# Properties predicted by machine learning for real and hypothetical materials

1. NiRhSn4 (P-31m, #162): ML-r²SCAN E_coh (SOC) 3.89 eV per atom
2. Ag6TaNbS8 (P-4m2), at 300 K: ML-r²SCAN+rVV10 phononic part of the thermal conductivity 1.60 W m-1 K-1